Cu₃NbS₄(100) covered by cubic GeTe(100); ML-r2SCAN+rVV10 (remark: this method failed a lab check); work of separation 0.68 J m⁻²
ZrSi(010) covered by MgCu₂(100); ML-r2SCAN+rVV10 (remark: this method failed a lab check); work of separation 2.76 J m⁻²